Machine-learning estimates, not calculations

ML-predicted r2SCAN+rVV10 gives cubic V3Ge (111)/cubic V3Si (100) a work of separation W_sep of 4.53 J/m^2.
ML-predicted r2SCAN+rVV10 predicts that polar orthorhombic ZrO2 (100)/post-perovskite CaPtO3 (110) has a work of separation W_sep of 2.2 J/m^2.
ML-predicted r2SCAN+rVV10 predicts that cubic YB6 (111)/TiSi2 (010) [Fddd] has a work of separation W_sep of 2.33 J/m^2.
ML-predicted r2SCAN+rVV10 predicts that tetragonal NbPd3 (112)/hexagonal Ru (0001) has a work of separation W_sep of 5.13 J/m^2.